Machine-learning estimates, not calculations

Q: What does ML-HSE06 give for a nearest-neighbor pair of a sulfur atom occupying an oxygen site and gallium on the zinc site in InGaZnO4 (space group P2/m) (an ordered alloy) (remark: shallow levels aren't counted)?
A: The ε(+5/+3) − E_V is 0.1 eV.

Q: What does ML-HSE06 give for palladium at a silicon site paired with an extra, interstitial oxygen atom in c-Si (remark: shallow levels aren't counted)?
A: The transition level below conduction band (+1/0) is 1 eV.

Q: What does ML-HSE06 give for the Ge_Ga substitutional defect as a nearest neighbour of Hf at a site normally held by Ga in wurtzite GaN (remark: shallow levels aren't counted)?
A: The transition level for +2/0 relative to the VBM is 3.19 eV.

Task: estimate the ML-predicted HSE06 result for interstitial O with the Ag-on-Ga substitution as its nearest neighbour in monoclinic Ga2O3 (remark: shallow levels aren't counted).
Answer: +1/0 level, VBM-referenced 1.13 eV

Task: estimate the ML-estimated r2SCAN result for Ta(i) in the 0 charge state in AlAs (space group F-43m) (zinc-blende).
Answer: migration energy 1.81 eV

Q: What does ML-predicted HSE06 give for a vacancy on the N site paired with a Na_i interstitial in orthorhombic Si2N2O?
A: The binding energy (positive if they attract) (Fermi level at mid-gap) is 1.92 eV.

Q: What does ML-estimated HSE06 give for the Al_Si-Mo_C pair in 4H-SiC?
A: The binding energy (positive if they attract) (Al_Si(-1) + Mo_C(0) → Al_Si–Mo_C(-1)) is 0.3 eV.

Q: What does ML-HSE06 give for a nearest-neighbor pair of Mn on the Zr site and a Mn atom occupying a Zr site in monoclinic ZrO2 (space group P21/c) (remark: shallow levels aren't counted)?
A: The location of ε(+1/0) above the valence band edge is 1.02 eV.

Q: What does surrogate HSE06 give for the nearest-neighbour pair of Sc substituting for Si and Ge at a site normally held by Si in α-quartz SiO2?
A: The energy lowering upon pairing, Ge_Si(0) + Sc_Si(-1) → Ge_Si–Sc_Si(-1) is -0.02 eV.

Q: What does ML-estimated HSE06 give for an empty Ti lattice site directly beside a vacancy left by a missing Ti atom in rutile TiO2 (remark: shallow levels aren't counted)?
A: The (0/-4) level measured from the valence band maximum is 1.11 eV.

Task: estimate the ML-HSE06 result for one La atom in place of a host In atom next to an interstitial K atom in bixbyite In2O3.
Answer: energy gain upon La_In(0) + K_i(+1) → La_In–K_i(+1) 0.1 eV

Q: What does ML-HSE06 give for the nearest-neighbour pair of an extra Fe atom between lattice sites and the Ba-on-Hf substitution in baddeleyite-type HfO2?
A: The energy lowering upon pairing, Ba_Hf(-2) + Fe_i(+3) → Ba_Hf–Fe_i(+1) is 2.07 eV.

Q: What does ML-HSE06 give for a La_Hf substitution beside a Ba_Zr substitution in Hf0.5Zr0.5O2 in hafnia's polar orthorhombic form, with Hf and Zr in alternate (001) planes?
A: The binding energy for E_F pinned at the conduction band's bottom is -0.06 eV.

Q: What does surrogate HSE06 give for the nearest-neighbour pair of substitutional Sc on the La site and Mn at an interstitial site in hexagonal La2O3?
A: The neutral-state association energy is 0.49 eV.

Q: What does estimated HSE06 give for Cl hopping via vacancies in C (space group Fd-3m) (diamond-cubic, on C's site, paired with a vacancy of C, charge -1)?
A: The rate-limiting migration barrier is 6.92 eV.

Q: What does ML-predicted HSE06 give for S on O's site next to a vacancy of O in Cu2O (space group Pn-3m)?
A: The binding energy (positive if they attract) (Fermi level at the conduction band's bottom) is 0.08 eV.